# Approximate values from a learned model for known or invented materials (not calculations)

- BaPt2Si3 (space group Cmcm): ML-DFT-r2SCAN highest plasma frequency 2.96 eV
- CaLa14Ga9Ni3Rh (space group Fmmm): ML-DFT-r2SCAN vibrational free energy (600 K) -235 meV/atom
- HfTiSnC (space group P-3m1): ML-DFT-r2SCAN cohesive energy 6.27 eV/atom
- Ga2RhO3 (space group Cmc21): ML-DFT-r2SCAN density 6.20 g/cm³
- MnV2FeAs3O14 (space group C2/c): ML-r2SCAN+U log moment slope with log volume 0.09
- Zr3Au/diamond(110) stack: ML-r2SCAN with HSE06 band edges (remark: this method failed a lab check) hole barrier 1.02 eV
- Zr5RuTi4 (space group P4/mmm): ML-DFT-r2SCAN resistivity times mean free path along best axis 14.2 ×10⁻¹⁶ Ω m²
- Mg2CdSb2 (space group P3m1), calculated at 300 K: ML-DFT-r2SCAN lattice thermal diffusivity 0.62 mm²/s
- BaCu4PbO(PO4)4 (space group P4212): ML-r2SCAN shifted to the HSE06 gap direct absorption at 589 nm 0.0 per μm
- Sr8MnSn7O24 (space group P-1): ML-r2SCANh density 6.41 g/cm³
- junction between In0.25Al0.4375Ga0.3125As0.5P0.5 and Al0.5In0.5As, coherently strained to (001)-oriented InP: ML-HSE06+SOC predicted second layer's gap 1.43 eV
- Ti8V4Fe2PS24 (space group P3m1): ML-DFT-r2SCAN states at the Fermi level 0.196 per eV per atom
- Sc3Mg3IrIn2 (space group P-62m): ML-DFT-r2SCAN resistivity times mean free path along best axis 11.3 ×10⁻¹⁶ Ω m²
- Sr4Mn3Ge (space group Pmm2): ML-DFT-r2SCAN hydrostatic bulk modulus 27 GPa
- Sc4Ir5In (space group P4/mmm): ML-DFT-r2SCAN resistivity times mean free path along best axis 31.4 ×10⁻¹⁶ Ω m²
- Ba3AlP3 (space group P21/c): ML-DFT-r2SCAN elastic constant (C44) 20.6 GPa
- LaAu4Ge2 (space group C2/m): ML-DFT-r2SCAN absorption of a small sphere in water (700 to 1350 nm) 4.54 μm²/μm³
- BaRa2CaV4O14 (space group Cmmm): ML-DFT-r2SCAN mean longitudinal polar phonon 36.8 meV
- Sr3Ca10Ge3N2O3 (space group P4/mmm): ML-DFT-r2SCAN interband ε2 (0.75 eV) 3.78
- tungsten(110) in contact with zirconium disilicide (001): ML-r2SCAN+rVV10 (remark: this method failed a lab check) work of adhesion (at most twice the metal's surface energy) 4.10 J/m²
- Mg2Mo3O8 (space group P63mc), (10-10) surface: ML-r2SCAN+U filled surface states above valence top 1.57 eV
- CsMnInCl6 (space group P312): ML-r2SCAN+U+rVV10 hole density of states mass 11.7 m_e
- Zr6Ni23 (space group Fm-3m): ML-DFT-r2SCAN vibrational free energy (1000 K) -345 meV/atom
- Fe2AgSi (space group I4/mmm): ML-DFT-r2SCAN permittivity at 633 nm (ε1) -2.7